Approximate values from a learned model:

We ran ML-r²SCAN on trigonal SrRhOsO₆ in P312 and found that its effective mass of electrons in the (001) plane is 2.4 mₑ.
We ran ML-r2SCAN+rVV10 on FrRbSr2Y2F12 in P-31c and found that its effective mass of electrons in the (001) plane is 0.6 mₑ.
We ran ML-r2SCAN+rVV10 on Li3ICl2 in P-3m1 and found that its effective mass of electrons in the (001) plane is 0.5 mₑ.
When rhombohedral BaU(PO₄)₂ in R3̄ is calculated with ML-r2SCAN+U, the effective mass of electrons in the (001) plane is 19 mₑ.
When rhombohedral Sr₂GaCr₃S₈ in R3̄m is calculated with ML-r²SCAN, the effective mass of electrons in the (001) plane is 0.6 mₑ.
When trigonal Sr₄Nb₂O₉ in P3̄m1 is calculated with ML-r²SCAN, the effective mass of electrons in the (001) plane is 1.4 mₑ.
We ran ML-r2SCAN+rVV10 on K5Rb7Na3Mg7In7Br50 in P312 and found that its effective mass of electrons in the (001) plane is 0.7 mₑ.
When hexagonal BaGeSeS in P6₃mc is calculated with ML-r2SCAN+rVV10, the effective mass of electrons in the (001) plane is 0.3 mₑ.
When tetragonal Ca₂ReO₄ in I4/mmm is calculated with ML-r2SCAN+U, the effective mass of electrons in the (001) plane is 0.9 mₑ.
We ran ML-r2SCAN+rVV10 on Tl3Y3ThS8 in R-3m and found that its effective mass of electrons in the (001) plane is 0.8 mₑ.
When MgIn2Se4 in I-4 is calculated with ML-r2SCAN+rVV10, the effective mass of electrons in the (001) plane is 0.19 mₑ.
When SrIn2P2 in P63/mmc is calculated with ML-r²SCAN, the effective mass of electrons in the (001) plane is 0.14 mₑ.
When La2(MoO4)3 in R-3c is calculated with ML-r²SCAN, the effective mass of electrons in the (001) plane is 4 mₑ.
We ran ML-r²SCAN on tetragonal Ag₂BeGeS₄ in I4̄2m and found that its effective mass of electrons in the (001) plane is 0.28 mₑ.
We ran ML-r²SCAN on hexagonal Li₂TcH₉ in P6̄2m and found that its effective mass of electrons in the (001) plane is 2.7 mₑ.
We ran ML-r2SCAN+rVV10 on trigonal ordered Cs₁.₅Li₀.₅MoS₄ in P3̄m1 and found that its effective mass of electrons in the (001) plane is 1.7 mₑ.
When tetragonal K₃Be₂H₇ in I4/mmm is calculated with ML-r²SCAN, the effective mass of electrons in the (001) plane is 0.7 mₑ.
When trigonal In₂Ga₃As₃S₃ in P31m is calculated with ML-r²SCAN, the effective mass of electrons in the (001) plane is 0.10 mₑ.
When tetragonal PtGaMoO₆ in P4₂nm is calculated with ML-r²SCAN, the effective mass of electrons in the (001) plane is 1.6 mₑ.
When rhombohedral Na₃Tl₃TiO₈ in R3̄m is calculated with ML-r²SCAN, the effective mass of electrons in the (001) plane is 0.3 mₑ.
We ran ML-r²SCAN on NaSr2NS in P4/mmm and found that its effective mass of electrons in the (001) plane is 0.3 mₑ.
We ran ML-r2SCAN+rVV10 on rhombohedral Li₄HgBr₅ in R3m and found that its effective mass of electrons in the (001) plane is 0.7 mₑ.
When tetragonal CaBi₃O₄Br₃ in I4mm is calculated with ML-r2SCAN+rVV10, the effective mass of electrons in the (001) plane is 0.20 mₑ.
We ran ML-r2SCAN+rVV10 on Ba3As2Se8 in R-3m and found that its effective mass of electrons in the (001) plane is 0.3 mₑ.